ML-r2SCAN+U gives CuSi2O5 [Pnma] (absolute temperature 300 K) a median group velocity vg of the heat carriers of 2.95 km/s.

ML-r2SCAN meta-GGA predicts that InMg2As [P-3m1] has a ρ of 4.08 g/cm³.

ML-r2SCAN meta-GGA gives Pt3PdSn2P4 [P-4m2] a Debye temperature TD of 265 K.

ML-r2SCAN+rVV10 with HSE06 band edges predicts that cubic dysprosium dihydride (111)/hafnium oxide (011) (Pbca) (remark: this method failed a lab check; 4f levels left out) has a barrier height ΦBp of 4.86 eV.

ML-r2SCAN+rVV10 gives a film of tetragonal bismuth oxybromide (001) on hexagonal calcium monophosphide (10-10) an interface dipole potential of 1.31 eV.

ML-r2SCAN + spin-orbit coupling predicts that C26H22Bi2I6S4 [P-1] has a spin-splitting coefficient αVB of 0.0000 eV Å.

ML-r2SCAN+rVV10 gives TlKSe2 [P4/mbm] an energy separation between the two highest valence bands of 0.003 eV.

ML-r2SCAN+rVV10 gives Bi2SnCuLaSb [P-1] an imaginary part of the interband dielectric function at 1.5 eV of 31.4.

ML-r2SCAN+U gives Cd3V4TiO14 [C2] a κL,min of 1.10 W m⁻¹ K⁻¹.

ML-r2SCAN shifted to the HSE06 gap gives TiBeGeO5 [Pnma] a long-wavelength Δn of 0.080.

ML-r2SCAN meta-GGA gives Ga3Pt3C [Fd-3m] a cohesive energy of 5.04 eV atom⁻¹.

ML-r2SCAN meta-GGA predicts that chromium diarsenide (CrAs2) [Pnnm] has a F_vib including zero-point energy at 298 K of -7 meV atom⁻¹.

ML-r2SCAN+rVV10 gives F-43m InP(110) on Im-3m Mo(110) a shortest interatomic distance across the interface of 2.43 Å.

ML-r2SCAN+rVV10 predicts that Sn2Al2S5 [C2/m] has a stiffness coefficient c66 of 13.9 GPa.

ML-r2SCAN meta-GGA predicts that Sn2FeZr6 [P-62m] has a L* value of 75.5.

ML-r2SCAN+rVV10 gives melt-quenched amorphous In18.4Sn11.1W5.2O65.3 (remark: a learned potential made the glass) a ⟨CN_cation⟩ of 5.70.

ML-r2SCAN meta-GGA predicts that PbBi2CdO6 [R3] has an electron polaron effective mass of 3.73 m_e.

ML-r2SCAN meta-GGA predicts that AlCaO2 [C2/c] has a reflectivity (633 nm) of 40.1 %.

ML-r2SCAN+rVV10 gives B2Te3 [Cc] an inverse volume compressibility of 36 GPa.

ML-r2SCAN meta-GGA predicts that In2CuLa8 [C2/m] has an E_coh with spin-orbit coupling of 3.84 eV atom⁻¹.

ML-r2SCAN+rVV10 predicts that Bi2Ga5 [C2/m] has an imaginary part of the interband dielectric function at 3 eV of 15.8.

ML-r2SCAN meta-GGA predicts that Co4TiZr7P4 [C2/m] has a minimum Drude plasma frequency over polarization directions of 1.83 eV.

ML-r2SCAN+rVV10 gives HgO2F2 [R-3m] an inverse volume compressibility of 13 GPa.

ML-r2SCAN + spin-orbit coupling gives Sr4LaO13P3 [C222_1] a r2SCAN band gap with spin-orbit coupling of 5.37 eV.